Surrogate-model predictions for possibly hypothetical materials.

[ML-DFT-HSE06] LiAcCr2O8 (P-3m1): estimated bandgap energy = 4.01 eV
[ML-DFT-HSE06] Al24RhB7N32 (P1): estimated bandgap energy = 2.01 eV
[ML-DFT-HSE06] MnW7Se15Br (Cm, no. 8): estimated bandgap energy = 0.28 eV
[ML-DFT-HSE06] Si16SeS31 (C2): estimated bandgap energy = 3.55 eV
[ML-GW (G0W0@r²SCAN)] BaAg2GeS4 (Ima2): estimated bandgap energy = 1.94 eV
[ML-G0W0 with spin-orbit coupling] CaBe8CdTe10 (Cmce, no. 64): estimated bandgap energy = 2.66 eV
[ML-DFT-HSE06] Ca3Mn2VO9 (C2/m, no. 12): estimated bandgap energy = 0.19 eV
[ML-G0W0 with spin-orbit coupling] MgCaSnO4 (P4122): estimated bandgap energy = 5.56 eV
[ML-DFT-HSE06] BaZn(TeO3)Cl2 (Pnma): estimated bandgap energy = 5.42 eV
[ML-DFT-HSE06] Mn2Tl2BiSbI12 (P-1): estimated bandgap energy = 2.54 eV
[ML-HSEsol] YAl3S6 (P6222, no. 180): estimated bandgap energy = 3.23 eV
[ML-DFT-HSE06] Cd3O2Br2 (Pc, no. 7): estimated bandgap energy = 2.12 eV
[ML-HSEsol] Mn3PtS8 (R-3m): estimated bandgap energy = 0.80 eV
[ML-DFT-HSE06] BiAlTaO6 (P312, no. 149): estimated bandgap energy = 0.00 eV
[ML-DFT-HSE06] KVSe2O7 (P21/c, no. 14): estimated bandgap energy = 3.81 eV
[ML-DFT-HSE06] RbCaGaF6 (Imma, no. 74): estimated bandgap energy = 8.12 eV
[ML-DFT-HSE06] Li2TaNbRu4 (R-3m): estimated bandgap energy = 0.00 eV
[ML-DFT-HSE06] CsBi5S8 (C2/m): estimated bandgap energy = 1.70 eV
[ML-DFT-HSE06] CsRb2Bi2Cl9 (P-3m1): estimated bandgap energy = 3.74 eV
[ML-DFT-HSE06] KRbSe2 (Pmc21, no. 26): estimated bandgap energy = 2.04 eV
[ML-DFT-HSE06] KIn2NiSnSe6 (R3m, no. 160): estimated bandgap energy = 0.23 eV
[ML-DFT-HSE06] RbAmAs2P2O12 (C2/c, no. 15): estimated bandgap energy = 3.25 eV
[ML-DFT-HSE06] SrTa2Se4 (Pbcm, no. 57): estimated bandgap energy = 0.96 eV
[ML-DFT-HSE06] NaGeVSe3 (Cc): estimated bandgap energy = 1.01 eV